compound & theory & grain-boundary segregation free energy ΔG$_{seg}$ [eV] \\
\hline
Rh dissolved in Cu at 550 K & ML-DFT (r2SCAN) & -0.13 \\
Pd dissolved in Ir at 650 K & ML-DFT (r2SCAN) & -0.34 \\
Hf dissolved in Ru at 800 K & ML-DFT (r2SCAN) & -0.45 \\
N in Pd at 750 K & ML-DFT (r2SCAN) & -0.33 \\
Zn dissolved in Al at 750 K & ML-DFT (r2SCAN) & -0.16 \\
Mg dissolved in Al at 900 K & ML-DFT (r2SCAN) & -0.31 \\
In dissolved in Al at 850 K & ML-DFT (r2SCAN) & -0.49 \\
Ti dissolved in Pd at 700 K & ML-DFT (r2SCAN) & -0.01 \\
Au dissolved in Cu at 800 K & ML-DFT (r2SCAN) & -0.32 \\
B in Mo at 750 K & ML-DFT (r2SCAN) & -2.92 \\
Sn dissolved in Co at 650 K & ML-DFT (r2SCAN) & -0.64 \\
N dissolved in Pt at 750 K & ML-DFT (r2SCAN) & -0.34 \\
Rh in Ti at 700 K & ML-DFT (r2SCAN) & -0.51 \\
N dissolved in Mo at 600 K & ML-DFT (r2SCAN) & -2.15 \\
O-doped hcp-Co at 850 K & ML-DFT (r2SCAN) & -0.85 \\
S dissolved in Ru at 450 K & ML-DFT (r2SCAN) & -1.70 \\